ML-DFT-r2SCAN gives Co2NAs in Pmmn a plasma frequency of 3.2 eV.

ML-RPBE predicts that a (011)-oriented Ba$_{2}$InScO$_{5}$ surface in Imma has an adsorption energy of O by RPBE of 1.5 eV.

ML-r2SCAN+rVV10 gives C$_{15}$H$_{12}$O$_{5}$ in P-1 a mean electron mass of 7 electron masses.

ML-r2SCAN+rVV10 predicts that the In(001)/1L ZrSe$_{2}$ junction has a unrelaxed work of separation of 0.5 J/m².

ML-DFT-r2SCAN predicts that amorphous Al55Na27Ti18 oxide (remark: a learned potential made the glass) has a static dielectric constant of 9.

ML-DFT-r2SCAN gives the (100) surface of Cs2Se in Fm-3m an ionization potential of 2.7 eV.

ML-DFT-r2SCAN gives Ni$_{2}$FeS$_{3}$ in P-1 a bulk modulus of 77 GPa.

ML-r2SCAN+rVV10 gives a-Ge$_{10}$Sb$_{30}$Se$_{60}$ (remark: a learned potential made the glass) a Young's modulus of 18 GPa.

ML-r2SCAN with HSE06 band edges predicts that a nickel dopant on a cobalt site in CoAsO$_{4}$ in P2$_{1}$/m (remark: further charges may be stable) has a transition level above valence band (+1/0) of 1.1 eV.

ML-DFT-r2SCAN predicts that NdTeF in P4/nmm (remark: without LO-TO splitting) has a top optical phonon of 279 cm⁻¹.

ML-r2SCAN+rVV10 gives Ba$_{64}$Ge$_{10}$Si$_{26}$ amorphous alloy (remark: a learned potential made the glass) a density of 4.4 g/cm³.

ML-DFT-r2SCAN gives LiSr$_{2}$Be(B$_{2}$O$_{5}$)(BO$_{3}$) in P2$_{1}$/c a mean electron mass of 0.6 electron masses.